Machine-learned estimates follow: all values approximate what the named method would give, and none is a calculation or measurement. Some random noise has been added.

Checked the ML-predicted HSE binding energy (neutral pair from neutral constituents, positive = bound) for a hydrogen–selenium defect pair (H_{i}–Se_{O}) in HZO (Pc, atomically ordered alloy) and got -0.1 eV.
The short answer is that the ML-predicted HSE binding energy (positive if they attract) (between neutral defects) for Te on O's site next to interstitial Ru in Si2N2O (Cmc21) is about 0.10 eV.
Going by ML-predicted HSE, the binding energy (energy released on pairing) for neutral pair from neutral constituents for a defect pair of a zirconium self-interstitial and an antimony atom occupying an oxygen lattice site in zircon-type ZrSiO4 should be 3.66 eV.
As for a nearest-neighbor Br_O–Si_Ga pair in beta-Ga2O3 (C2/m, #12), the binding energy (positive if they attract) (between neutral defects) with ML-predicted HSE comes out at -0.3 eV.
[ML-predicted HSE] The binding energy (positive if they attract) (between neutral defects) for the P_{Ca}-Co_{i} associate in cubic CaF2 is 3.29 eV.
Next is a complex of the vanadium interstitial and the chromium interstitial in zircon-type ZrSiO4, where ML-predicted HSE puts the complex binding energy (neutral defects, energy cost of separating the pair) at 0.9 eV.
For reference, the ML-predicted HSE binding energy (positive if they attract) (between neutral defects) for a complex of an interstitial Au atom and a Sr-for-Y substitution in C-type Y₂O₃ is about 2.0 eV.
For C on Sn's site next to interstitial F in rutile SnO2 (P42/mnm), we find the ML-predicted HSE pair binding energy for neutral pair from neutral constituents (isolated defects minus complex) to be 1.45 eV.
For a system consisting of Sb occupying one Mo site adjacent to substitutional Si on the Se site in MoSe2 monolayer, the ML-predicted HSE neutral binding energy (referenced to the two isolated neutral defects, positive if pairing is favoured) is about 1.0 eV.
